Surrogate-model predictions

Task: estimate the ML-predicted HSE06 result for a defect pair of a chromium interstitial defect and a lithium interstitial defect in c-silicon.
Answer: pair binding energy for (Cr_i–Li_i)•• formed from Cr_i• + Li_i• (positive means attraction) -0.17 eV

Q: What does ML-estimated HSE06 give for a defect pair of a zirconium-site vacancy and a manganese interstitial defect in ordered Hf0.5Zr0.5O2 in Pc (modeled as an ordered alloy)?
A: The pair binding energy for (V_Zr–Mn_i)× formed from V_Zr′′′ + Mn_i••• (positive means attraction) is 5.46 eV.

Task: estimate the surrogate HSE06 result for a defect pair of indium substituting for gallium and a chlorine interstitial defect in wurtzite gallium nitride in P63mc.
Answer: pair binding energy for (In_Ga–Cl_i)• formed from In_Ga× + Cl_i• (positive means attraction) 0.03 eV

Q: What does ML-predicted HSE06 give for a defect pair of phosphorus substituting for indium and a hydrogen interstitial defect in c-indium oxide?
A: The pair binding energy for (P_In–H_i)••• formed from P_In•• + H_i• (positive means attraction) is 0.14 eV.

Q: What does ML-HSE06 give for a defect pair of bismuth substituting for carbon and phosphorus substituting for carbon in 4H-silicon carbide?
A: The pair binding energy for (Bi_C–P_C)× formed from Bi_C′ + P_C• (positive means attraction) is 0.24 eV.

Task: estimate the ML-predicted HSE06 result for a defect pair of boron substituting for hafnium and carbon substituting for oxygen in m-hafnium oxide.
Answer: pair binding energy for (B_Hf–C_O)••• formed from B_Hf′ + C_O•••• (positive means attraction) 4.36 eV

Task: estimate the estimated HSE06 result for a defect pair of tellurium substituting for oxygen and titanium substituting for gallium in beta-gallium oxide in C2/m.
Answer: pair binding energy for (Te_O–Ti_Ga)× formed from Te_O× + Ti_Ga× (positive means attraction) 0.02 eV

Q: What does ML-predicted HSE06 give for a defect pair of boron substituting for germanium and a nitrogen interstitial defect in rutile germanium dioxide in P42/mnm?
A: The pair binding energy for EF at the CBM (positive means attraction) is 0.22 eV.

Task: estimate the ML-estimated HSE06 result for Sc on Si's site next to a vacancy of O in alpha-quartz SiO2 in P3221.
Answer: pair binding energy for (Sc_Si–V_O)• formed from Sc_Si′ + V_O•• (positive means attraction) 3.88 eV

Q: What does ML-estimated HSE06 give for a defect pair of carbon substituting for arsenic and tantalum substituting for gallium in zincblende gallium arsenide?
A: The pair binding energy for neutral defects (positive means attraction) is 1.36 eV.

Q: What does ML-estimated HSE06 give for a defect pair of strontium substituting for zirconium and a carbon interstitial defect in monoclinic zirconia in P21/c?
A: The pair binding energy for neutral defects (positive means attraction) is 4.51 eV.

Q: What does ML-estimated HSE06 give for a defect pair of oxygen substituting for selenium and a nitrogen interstitial defect in zincblende zinc selenide in F-43m?
A: The pair binding energy for (O_Se–N_i)′ formed from O_Se× + N_i′ (positive means attraction) is 0.65 eV.

Task: estimate the ML-predicted HSE06 result for a defect pair of selenium substituting for silicon and a fluorine interstitial defect in zincblende Si0.5Ge0.5 (modeled as an ordered alloy).
Answer: pair binding energy for EF at midgap (positive means attraction) 0.83 eV

Task: estimate the estimated HSE06 result for Be on Al's site next to interstitial Co in alpha-Al2O3 in R-3c.
Answer: pair binding energy for (Be_Al–Co_i)••• formed from Be_Al× + Co_i••• (positive means attraction) 1.2 eV

Q: What does ML-estimated HSE06 give for Li on Al's site next to interstitial Co in wurtzite AlN in P63mc?
A: The pair binding energy for EF at midgap (positive means attraction) is 2.02 eV.

Q: What does estimated HSE06 give for a defect pair of aluminum substituting for silicon and lutetium substituting for silicon in β-silicon nitride?
A: The pair binding energy for (Al_Si–Lu_Si)′′ formed from Al_Si′ + Lu_Si′ (positive means attraction) is -0.72 eV.

Task: estimate the ML-predicted HSE06 result for a defect pair of an iron interstitial defect and a nickel interstitial defect in MgO (magnesium oxide) in Fm-3m.
Answer: pair binding energy for (Fe_i–Ni_i)× formed from Fe_i× + Ni_i× (positive means attraction) 0.49 eV